Properties predicted by machine learning (not first-principles results)

crystal; space group; theory; remark; result
ScSbO4; #60; ML-r2SCAN+rVV10; -; formation energy -2.62 eV/atom
ScHfCr3As5; #160; ML-DFT-r2SCAN; -; bulk modulus 100 GPa
CdY2S4; #227; ML-DFT-HSE06; -; electronic permittivity 5.24
amorphous gallium-arsenic-tellurium-selenium (6 at.% Ga, 27 at.% As, 12 at.% Te and 55 at.% Se); -; ML-r2SCAN+D3; a learned potential made the glass; formation energy -0.07 eV/atom